Approximate values from a learned model for materials that may not exist (not calculations):

| compound | symmetry | theory | R (below E_g) |
|---|---|---|---|
| triclinic TcMgO3 | P-1 | ML-r²SCAN+U and HSE06 | 0.154 |
| Be7Zn2HgTe10 | C2/m | ML-hybrid DFT (HSE06) | 0.215 |
| trigonal VNb2Ba3O9 | P-3m1 | ML-DFT (r2SCAN) | 0.216 |
| monoclinic LiNiY2O6 | P2_1/c | ML-r²SCAN+U and HSE06 | 0.164 |
| orthorhombic Pt3MnO6 | Cmmm | ML-r²SCAN+U and PBEsol+U | 0.323 |
| LuCrAsO6 | P-1 | ML-r²SCAN+U and HSE06 | 0.129 |
| monoclinic Pa3S5 | P2/c | ML-r²SCAN+U and PBEsol+U | 0.394 |
| orthorhombic CaCsB5H8S8 | Cmcm | ML-hybrid DFT (HSE06) | 0.079 |